Surrogate-model predictions

monoclinic HfO2, Li_Hf substitutional defect directly beside an interstitial O atom by surrogate HSE06 -> neutral complex dissociation energy 1.75 eV
silicon, C on Si's site next to I on Si's site by surrogate HSE06 -> complex binding energy, C_Si(0) + I_Si(+1) → C_Si–I_Si(+1) 1 eV
4H-SiC (P63mc), Si on the C site paired with a Co_i interstitial by ML-predicted HSE06 -> fixed-charge binding energy for Si_C(0) + Co_i(+1) → Si_C–Co_i(+1) 0.5 eV